At the ML-hybrid DFT (HSE06) level, CaAg2V4O12 (#125) shows an electronic contribution to the dielectric constant of 4.03.